Sc₃₅Ga₁₂N₂₅ [#12]
functional: ML-r2SCAN meta-GGA
bulk modulus B0: 141 GPa

Au₆InSn [#123]
functional: ML-r2SCAN meta-GGA
formation enthalpy: 0.0 eV atom⁻¹